Within ML-r2SCAN, the (10-14) surface of lead metavanadate (PbV2O6) (#166) is found to have an ionisation energy of 7.31 eV.

Within ML-r²SCAN+rVV10, C5H15NO6P2 (#2) is found to have a valence-band hole effective mass of 15.8 m₀.

Pr2ZrO5 (Pnma) was studied in ML-r²SCAN+U, where its bulk modulus K equals 144 GPa.

Within ML-r²SCAN+rVV10, a neutral germanium-site vacancy in KGeSi2As3 (#12) (μ_Ge at the Ge-rich limit) is found to have a ΔE_f of 1.83 eV.

Within ML-HSE06, the (401) surface of strontium pyrovanadate (Sr2V2O7) (#12) (from the bulk band edges) is found to have an ionisation energy of 7.94 eV.

Within ML-r2SCAN, the (201) surface of Li4Sr2CaSi2N6 (C2/m) is found to have an ionisation energy of 2.69 eV.

NH4YbCl3 (R3) was studied in ML-r2SCAN, where its CBM effective mass equals 0.41 m₀.

Rh2Si on AlGaAs2(110) was studied in ML-r2SCAN, where its interface energy E_int equals 0.85 J/m².